TiTa14Ru (space group Cmmm); ML-r²SCAN; formation energy: -0.06 eV/atom
FeRh8 (space group I4/mmm); ML-r²SCAN; plasma frequency: 4.72 eV
Lu2Mg3Pb3 (0001) surface (space group P63/mcm); ML-r²SCAN; surface energy: 0.74 J/m2
zirconium silicon yttrium oxide glass (Si/(Zr+Si+Y) = 0.24, Y/(Zr+Si+Y) = 0.13); ML-r²SCAN (remark: a learned potential made the glass); static dielectric constant: 17.1
Ge/Ge on Si0.6875Ge0.3125(001); ML-HSE06+SOC (remark: this method failed a lab check); electron barrier from the first layer into the second: 0.00 eV
Zr3Hf electrode on HfSiO4, with 7 interfacial O atoms per nm²; ML-r²SCAN (remark: a learned potential made the glass; this method failed a lab check); effective work function: 3.88 eV
amorphous Sb20Ga21Te59; ML-r2SCAN+D3 (remark: a learned potential made the glass); formation energy: -0.15 eV/atom
WO (space group Pmma); ML-OFR2; formation energy: -1.32 eV/atom
SrCd3(CO3)4 (space group R32), F on O's site, in the growth that favours it most; ML-r2SCAN with HSE06 band edges (remark: further charges may be stable); formation energy with Fermi level in mid gap: 1.52 eV
cubic TiPtGe(110)/foordite SnNb2O6(100) heterointerface; ML-r2SCAN+rVV10 with HSE06 band edges; valence offset (film less substrate): 1.40 eV
BaCo2Ge2 (space group I4/mmm); ML-HSE06; estimated band gap: 0.00 eV
SiBAlON glass (14.6 at.% Si, 13.1 at.% B, 10.8 at.% Al, 54.1 at.% O and 7.4 at.% N); ML-r2SCAN+rVV10 (remark: a learned potential made the glass); Young's modulus: 76 GPa
Ba3InTe2O9 (02-21) surface (space group P-3m1); ML-PBEsol; work function: 3.45 eV
Zr3MgZn4 (01-18) surface (space group R-3m); ML-RPBE; adsorption energy of OH by RPBE: -1.88 eV
cubic MgS(100)/La3Ga5O12(100) (Ia-3d) junction; ML-r2SCAN+rVV10 (remark: this method failed a lab check); work of separation: 1.20 J/m²
monolayer PtS2 supported on As(0001); ML-r2SCAN+rVV10; unrelaxed work of separation: 0.28 J/m²
V3Pt on α-Ga2O3(0001); ML-r2SCAN with HSE06 band edges (remark: this method failed a lab check); electron barrier: 0.35 eV
InTeS (100) surface (space group P21/c), from the bulk band edges; ML-r2SCAN+rVV10; ionization potential: 5.24 eV
Cu4VRh5 (space group P4/mmm); ML-r²SCAN; shear modulus: 77 GPa
Mg2Si3O8 (space group P4332); ML-r²SCAN; electron effective mass: 0.45 m_e
ScCoZn3 (space group P-1), v_Co⁰, Co-rich; ML-r²SCAN; formation energy: 0.64 eV
Tl(0001) on ZnAl2O4(001) (spinel structure); ML-r2SCAN+rVV10 with HSE06 band edges; electron barrier: 2.06 eV
InP/InP0.9375As0.0625 heterojunction, pseudomorphic on InP(110); ML-HSE06+SOC (remark: this method failed a lab check); hole barrier from the first layer into the second: -0.05 eV
Pd(AlF4)F (01-11) surface (space group P3m1); ML-r2SCAN+U; surface energy: 0.74 J/m2